Au8Pt3Ni21N8 (No. 187) by ML-r2SCAN → ρλ product along the least favorable axis 37.0 ×10⁻¹⁶ Ω m²
Sr14Mg3Ga7H40Rh2 (Pnma) by ML-r2SCAN → electron effective mass along c 2.71 m₀
UPbK2Se4 (No. 10) by ML-r2SCAN+rVV10 → bulk/shear modulus ratio 1.75
InHo3Pb4O14 (No. 166) by ML-r2SCAN → vibrational free energy at 600 K -81 meV per atom
ZnMg3Se4 (P-43m) by ML-r2SCAN → largest effective transverse piezoelectric coefficient of a clamped film 0.198 C/m²
Pd2LaSi2 (No. 139) by ML-r2SCAN → ε″ (interband, 1 eV) 24.1
Sn3Pd5Mg (No. 63) by ML-r2SCAN → −Re(ε)/Im(ε) at a wavelength of 633 nm 0.58
CuIr3Y2 (No. 166) by ML-r2SCAN → density of states at the Fermi level 0.73 per eV per atom
fluorite EuF2 by ML-r2SCAN → FM stabilisation energy against the most favourable competing order 5 meV per magnetic atom
As3Te4 (No. 166) by ML-r2SCAN → rms Fermi velocity ⟨v_F²⟩^(1/2) 9.0 ×10⁵ m/s
LiNa2RbH4 (No. 63) by ML-r2SCAN shifted to the HSE06 gap → E_onset (direct absorption, α = 10/μm) 5.19 eV
MnLi3Na3Br8 (No. 1) by ML-r2SCAN+U shifted to the HSE06 gap → α at 589 nm (direct transitions only) 0.0 per μm